Values estimated by a neural network for real and hypothetical materials (not simulated directly)

With ML-PBEsol, we obtain for orthorhombic ScNb2Zn2N2 (#29) a compression modulus of 174 GPa.
With ML-HSE06, we obtain for tetragonal Ca2NiScPO3 (#129) a predicted E_g of 0.00 eV.
With ML-r2SCAN+rVV10 with HSE06 band edges, we obtain for I4/m Ti5Se4 (110) on top of I-43d Sc4C3 (100) (remark: this method failed a lab check) an n-type Schottky barrier of 0.75 eV.
Calculations on ScSi/β-Ga2O3 (-201) with ML-r2SCAN with HSE06 band edges (remark: this method failed a lab check) yield an n-type Schottky barrier of -0.26 eV.
Calculations on monoclinic Ti6Al3Ni2Pt9 (#11) with ML-r2SCAN yield a predicted E_g of 0.00 eV.
Calculations on Ni2IO6 (Pnnm) with ML-r2SCAN+U yield a predicted E_g of 0.00 eV.
Calculations on PdSb on Si(001) with ML-r2SCAN with HSE06 band edges (remark: this method failed a lab check) yield an n-type Schottky barrier of 0.61 eV.
With ML-r2SCAN+U and HSE06, we obtain for orthorhombic CuZn2V2O8 (#66) an ε(0) of 10.8.
With ML-HSE06, we obtain for monoclinic Tl2Pb2I4BrCl (#14) a predicted E_g of 2.89 eV.
Calculations on PtTe/1L-PdS2 with ML-r2SCAN+rVV10 with HSE06 band edges (remark: this method failed a lab check) yield an n-type Schottky barrier of 0.83 eV.
With ML-r2SCAN+rVV10, we obtain for the Im-3m K (110)/Pnma SnSe (100) interface, lattice match 2 (remark: this method failed a lab check) a work of separation per unit area of 0.60 J m-2.
Calculations on a F interstitial in triclinic MnTl2Bi2PF9 (#2) with ML-HSE06 (remark: further charges may be stable) yield an acceptor ionization energy (1−/0) of 0.58 eV.
With ML-PBEsol, we obtain for a (1-12) slab of triclinic Ti7N8 (#2) a work function Φ of 3.34 eV.
Calculations on amorphous Sb54Al46 oxide with an ML model of a learned potential yield a volumetric mass density of 4.02 g/cm3.
Calculations on PdTe2/1L-ZrNCl with ML-r2SCAN+rVV10 yield an unrelaxed work of adhesion of 0.20 J m-2.
Calculations on substitutional W on the Ta site in rhombohedral Li7TaO6 (#146) with ML-r2SCAN with HSE06 band edges (remark: further charges may be stable) yield an acceptor ionization energy (1−/0) of 4.76 eV.